Estimates, from a fitted model

# ML-estimated elastic constant C12 [gigapascals]; ML-estimated atomic volume [Å³]
K0.97Cs0.03 = 2.98 77
La1 Sb3 (Pm-3m, no. 221) = 38.4 29
B10 C3 Ni8 Ta2 Yb3 = 134 10.1
Ge0.1Sn0.9 = 38.0 28
H6 Li3 O7 V1 = 24.8 9.3
V0.92Mn0.08B1.97 = 116 7.9
Al0.9Zn0.1 (Fm-3m, no. 225) = 52 16.7
Ba1 Ge2 O9 = 41.4 15.6